A fitted model's guesses (not calculations).

V4HfPa4Si3O28 (space group R3, no. 146) | ML-r2SCAN | ion-clamped dielectric constant: 3.41
AgIr2HfMg2(1 1 2) surface (space group P4/mmm, no. 123) | ML-r2SCAN | adsorption energy E_ads of Cl at the r2SCAN level: -2.37 eV
TaNaTeO6 (space group P312, no. 149) | ML-r2SCAN | optical dielectric constant calculated with r2SCAN: 3.46
Ca2RhTiO6 (space group I4/m) | ML-HSE06 | predicted band-gap energy: 0.17 eV
hafnium (Hf) (space group P6/mmm, no. 191), dilute-limit La incorporation | ML-r2SCAN | solution energy relative to the elemental solute: 1.14 eV
Al4Li3AsS6 (space group R3, no. 146), As hopping between interstitial positions, ion charge: 1, path: the easiest | ML-HSE06 on a learned potential's paths | migration barrier: 0.71 eV
amorphous Sb25Ga21Se54 | ML-r²SCAN with HSE06's shift (remark: a learned potential made the glass; this method failed a lab check) | predicted optical gap E_opt from Tauc extrapolation: 1.22 eV
Ca2C3Al2 (space group Cmcm, no. 63) | ML-r2SCAN | shear modulus of elasticity: 62 GPa
Ca4Ge2O7(OH)2·H2O (space group Imm2, no. 44) | ML-G0W0 with spin-orbit coupling | predicted band-gap energy: 6.74 eV
amorphous Al–Si–Hf–O–N (23.2 at.% Al, 9.9 at.% Si, 8.3 at.% Hf, 33.4 at.% O and 25.2 at.% N) | ML-r²SCAN+rVV10 (remark: a learned potential made the glass) | density ρ: 4.72 g/cm³
amorphous Hf–Si–Al–O–N (25.2 at.% Hf, 6.3 at.% Si, 3.5 at.% Al, 58.5 at.% O and 6.5 at.% N) | ML-r²SCAN with HSE06's shift (remark: a learned potential made the glass; this method failed a lab check) | predicted optical gap E_opt from Tauc extrapolation: 4.68 eV
Ba2Hf3S8 (space group C2/m) | ML-HSE06 | ion-clamped dielectric constant: 5.31